Task: estimate the ML-r2SCAN meta-GGA result for Ti4Ir3 in C2/m.
Answer: R(550 nm) 53.8 %

Task: estimate the ML-r2SCAN meta-GGA result for Zr2Ti3Ag in Pmmn.
Answer: Im ε_inter at ħω = 3 eV 14.2

Task: estimate the ML-r2SCAN meta-GGA result for SrSbF7 in P21/m.
Answer: vibrational free energy at 100 K 50.3 meV atom⁻¹

Q: What does ML-r2SCAN+rVV10 give for Si8H8N2O4 in P-1?
A: The E(VB) − E(VB−1) is 0.605 eV.

Q: What does ML-r2SCAN+rVV10 shifted to the HSE06 gap give for Rb6H4BrF in P-1?
A: The static index of refraction (electronic only) is 1.583.

Task: estimate the ML-r2SCAN+rVV10 result for a (211)-oriented Mg3HgSe4 surface in P-43m.
Answer: azimuthally averaged tensile surface stress 0.12 N/m

Q: What does ML-r2SCAN+U give for Na2UWO6 in I4/mmm?
A: The net magnetization is 0.001 μ_B/atom.

Task: estimate the ML-r2SCAN meta-GGA result for Rb2GaInS4 in P-1 (at 300 K).
Answer: median free path of the heat carriers 10.5 nm

Task: estimate the ML-r2SCAN meta-GGA result for BaSrFe2B2O8 in P21 (at 300 K).
Answer: phonon thermal conductivity (κ_ph) 1.47 W/mK

Task: estimate the ML-r2SCAN+rVV10 shifted to the HSE06 gap result for FrPbCsCl6 in P-31c.
Answer: birefringence Δn at long wavelengths 0.0089

Task: estimate the ML-r2SCAN+U result for Nd2GaCrO6 in R3.
Answer: elastic stiffness C44 81.7 GPa

Task: estimate the ML-r2SCAN meta-GGA result for Ge2Ba3Mn in P63/mmc.
Answer: σ_abs/V for a small spherical nanoparticle in water at λ = 700–1350 nm 3.90 μm²/μm³